Estimated by a model fitted to DFT

* 4H-SiC, first-neighbour pair formed by the Ni interstitial and the Si monovacancy: ML-estimated HSE06 (remark: shallow levels aren't counted) -1/-2 ionization level above the VBM 2.11 eV
* m-HfO2, one Si atom in place of a host Hf atom directly beside Be at a site normally held by Hf: ML-HSE06 (remark: shallow levels aren't counted) 0/-2 thermodynamic level (from VBM) 1.62 eV
* quartz (SiO2) [P3221], substitutional As on the Si sublattice next to interstitial Na: ML-estimated HSE06 (remark: shallow levels aren't counted) energy of the 0/-2 transition above the valence band top 7.19 eV
* wurtzite AlN [P63mc], Cl atom occupying a N site paired with substitutional Hf on the Al sublattice: ML-predicted HSE06 (remark: shallow levels aren't counted) +3/+2 ionization level above the VBM 3.34 eV
* diamond cubic Si [Fd-3m], Ag on Si's site next to S on Si's site: ML-estimated HSE06 (remark: shallow levels aren't counted) ε(+1/0) referenced to the valence band edge 0.41 eV
* InGaZnO4 [P2/m], Be_In-Ca_Ga pair, an ordered alloy: estimated HSE06 (remark: shallow levels aren't counted) ε(0/-1) − E_V 0.99 eV